stack of two MoNCl3 monolayers | ML-r2SCAN+rVV10 (remark: this method failed a lab check) | work of separation: 0.16 J m⁻²
stack of two NbFeTe3 monolayers | ML-r2SCAN+rVV10 (remark: this method failed a lab check) | work of separation: 0.34 J m⁻²
stack of two FePS3 monolayers | ML-r2SCAN+rVV10 (remark: this method failed a lab check) | work of separation: 0.27 J m⁻²
stack of two Ta2AgF12 monolayers | ML-r2SCAN+rVV10 (remark: this method failed a lab check) | work of separation: 0.26 J m⁻²
stack of two CaHBr monolayers | ML-r2SCAN+rVV10 (remark: this method failed a lab check) | work of separation: 0.28 J m⁻²
stack of two TaSeTe monolayers | ML-r2SCAN+rVV10 (remark: this method failed a lab check) | work of separation: 0.38 J m⁻²
stack of two PbSe2 monolayers | ML-r2SCAN+rVV10 (remark: this method failed a lab check) | work of separation: 0.34 J m⁻²
stack of two MnI2 monolayers | ML-r2SCAN+rVV10 (remark: this method failed a lab check) | work of separation: 0.20 J m⁻²
stack of two ThTe2I2 monolayers | ML-r2SCAN+rVV10 (remark: this method failed a lab check) | work of separation: 0.21 J m⁻²
stack of two ZrSe monolayers | ML-r2SCAN+rVV10 (remark: this method failed a lab check) | work of separation: 0.48 J m⁻²
stack of two GeAs2S6 monolayers | ML-r2SCAN+rVV10 (remark: this method failed a lab check) | work of separation: 0.26 J m⁻²
bilayer ScPSe4 | ML-r2SCAN+rVV10 (remark: this method failed a lab check) | work of separation: 0.25 J m⁻²
stack of two Nb3SBr7 monolayers | ML-r2SCAN+rVV10 (remark: this method failed a lab check) | work of separation: 0.25 J m⁻²
stack of two Pt(OH)2 monolayers | ML-r2SCAN+rVV10 (remark: this method failed a lab check) | work of separation: 0.72 J m⁻²
stack of two ZnSO3(H2O) monolayers | ML-r2SCAN+rVV10 (remark: this method failed a lab check) | work of separation: 0.37 J m⁻²
bilayer MgAsSe3 | ML-r2SCAN+rVV10 (remark: this method failed a lab check) | work of separation: 0.24 J m⁻²